# Estimates from a network trained on simulations for materials that may not exist

ML-DFT (r2SCAN) gives crystalline Ir3Tc on amorphous HfSiO4 (remark: a learned potential made the glass; this method failed a lab check) an effective work function of 5.17 eV.
ML-DFT (r2SCAN) predicts that crystalline Mo₃AlC₄/Al₂O₃, interfacial oxygen 4.5 nm⁻² (remark: a learned potential made the glass; this method failed a lab check) has an effective work function of 4.30 eV.
ML-DFT (r2SCAN) gives crystalline V₃WN₄/HfO₂ (remark: a learned potential made the glass; this method failed a lab check) an effective work function of 3.94 eV.
ML-DFT (r2SCAN) gives Mg₃Lu/HfO₂ (remark: a learned potential made the glass; this method failed a lab check) an effective work function of 3.26 eV.
ML-DFT (r2SCAN) gives Al₃Sc/HfO₂ (remark: a learned potential made the glass; this method failed a lab check) an effective work function of 3.47 eV.
ML-DFT (r2SCAN) predicts that crystalline Mo₃Ta/HfO₂, interfacial oxygen 4.5 nm⁻² (remark: a learned potential made the glass; this method failed a lab check) has an effective work function of 4.13 eV.
ML-DFT (r2SCAN) gives VSi/HfO₂ (remark: a learned potential made the glass; this method failed a lab check) an effective work function of 4.02 eV.
ML-DFT (r2SCAN) predicts that TaW/Al₂O₃ (remark: a learned potential made the glass; this method failed a lab check) has an effective work function of 3.93 eV.
ML-DFT (r2SCAN) gives Ni3Ru on amorphous ZrO2 (remark: a learned potential made the glass; this method failed a lab check) an effective work function of 4.41 eV.
ML-DFT (r2SCAN) gives WPb on amorphous Al2O3 (remark: a learned potential made the glass; this method failed a lab check) an effective work function of 4.20 eV.
ML-DFT (r2SCAN) gives crystalline MoAl/Al₂O₃ (remark: a learned potential made the glass; this method failed a lab check) an effective work function of 4.03 eV.
ML-DFT (r2SCAN) predicts that crystalline CdTaC₂/Al₂O₃, interfacial oxygen 4.5 nm⁻² (remark: a learned potential made the glass; this method failed a lab check) has an effective work function of 4.22 eV.